Values estimated by a neural network for real and hypothetical materials (not simulated directly):

crystal & theory & remark & work of separation [J/m²] \\
\hline
monoclinic Cu$_6$Sn$_5$(110)/cubic Sc$_2$O$_3$(110) & ML-r²SCAN+rVV10 & this method failed a lab check & 0.97 \\
hexagonal BaAg$_5$(11$\bar{2}$1)/tetragonal Sr$_2$TiO$_4$(001) & ML-r²SCAN+rVV10 & this method failed a lab check & 0.77 \\